Within ML-r²SCAN+rVV10, non-crystalline Te<sub>0.58</sub>P<sub>0.16</sub>Ge<sub>0.14</sub>Se<sub>0.12</sub> (remark: a learned potential made the glass) is found to have a mass density ρ<sub>m</sub> of 5.01 g/cm³. Within ML-r²SCAN, a (111)-oriented Si<sub>3</sub>Ag<sub>5</sub>GeMo<sub>4</sub>Pt<sub>15</sub> surface (P4/mmm, No. 123) is found to have a WF of 4.82 eV. Within an ML model of a dielectric-dependent hybrid + SOC, the β-Al<sub>0.75</sub>Ga<sub>1.25</sub>O<sub>3</sub>/β-In<sub>0.25</sub>Ga<sub>1.75</sub>O<sub>3</sub> interface, coherently strained to (−201)-oriented β-Al<sub>1.5</sub>In<sub>0.5</sub>O<sub>3</sub> (remark: this method failed a lab check) is found to have a conduction band step from β-Al<sub>0.75</sub>Ga<sub>1.25</sub>O<sub>3</sub> to β-In<sub>0.25</sub>Ga<sub>1.75</sub>O<sub>3</sub> of -0.60 eV. Within ML-r²SCAN, Pd<sub>5</sub>Ir<sub>3</sub>Ni<sub>2</sub>Zn<sub>4</sub>Ti<sub>6</sub> (I4/mmm, No. 139) is found to have a modulus of rigidity (G) of 63 GPa. Within ML-HSE06 + SOC, the Hg<sub>0.5</sub>Zn<sub>0.375</sub>Mg<sub>0.125</sub>S/GaAs<sub>0.75</sub>P<sub>0.25</sub> interface, coherently strained to (110)-oriented GaAs<sub>0.9375</sub>Sb<sub>0.0625</sub> (remark: this method failed a lab check) is found to have a conduction band step from Hg<sub>0.5</sub>Zn<sub>0.375</sub>Mg<sub>0.125</sub>S to GaAs<sub>0.75</sub>P<sub>0.25</sub> of 0.73 eV. Within ML-r²SCAN+rVV10, Fm-3m lithium iodide (111)/F-43m silver iodide (111)B (remark: this method failed a lab check) is found to have an ideal work of separation of 0.41 J/m2. Sc2Ni2Cu (I4/mmm) was studied in ML-r²SCAN, where its bulk modulus equals 120 GPa. a PdBi<sub>2</sub> contact to palladium diselenide monolayer was studied in ML-r²SCAN+rVV10, where its unrelaxed separation energy per unit area equals 0.44 J/m2. Within ML-r²SCAN, NbInSr<sub>4</sub>O<sub>8</sub> (P4/mmm, No. 123) (remark: without LO-TO splitting) is found to have an ω<sub>max</sub>(Γ) of 814 1/cm. the Al<sub>0.875</sub>Ga<sub>0.125</sub>N/In<sub>0.0625</sub>Al<sub>0.625</sub>Ga<sub>0.3125</sub>N interface, coherently strained to (0001)-oriented Al<sub>0.25</sub>Ga<sub>0.75</sub>N was studied in ML-HSE06 + SOC (remark: this method failed a lab check), where its conduction band step from Al<sub>0.875</sub>Ga<sub>0.125</sub>N to In<sub>0.0625</sub>Al<sub>0.625</sub>Ga<sub>0.3125</sub>N equals -0.63 eV. Within ML-r²SCAN+U and HSE06, BaEuMnPtF10 (P21) is found to have a clamped-ion dielectric permittivity ε(∞) of 2.75. a (0001)-oriented PtCuRbS<sub>3</sub> surface (P-31m, No. 162) (from the bulk band edges) was studied in ML-r²SCAN+rVV10, where its ionization potential (IP) equals 2.15 eV. Within ML-HSE, WGaGeSe<sub>6</sub> (Pc, No. 7) is found to have a clamped-ion dielectric permittivity ε(∞) of 8.5. Within ML-r²SCAN, the (011) surface of HoPt4 (Imma) is found to have a γ<sub>surf</sub> of 1.73 J/m2. SnBi<sub>3</sub>Cs<sub>3</sub>O<sub>8</sub> (R-3m, No. 166) was studied in ML-r²SCAN, where its clamped-ion dielectric permittivity ε(∞) equals 4.18. Within ML-r²SCAN, the (100) surface of LaAl2In4Ru (P1) is found to have a WF of 4.02 eV.